Output of a DFT surrogate for materials that may not exist (not calculations).

With ML-r2SCAN+rVV10, we obtain for Ge42Si37Se21 glass (remark: a learned potential made the glass) a ΔE_form of 0.04 eV/atom.